Machine-learning estimates, not calculations

Calculations on NiO (100) covered by MoN (101̄0) with ML-estimated r2SCAN+rVV10 (remark: this method failed a lab check: work of separation) yield a work of separation of 2.07 J m⁻².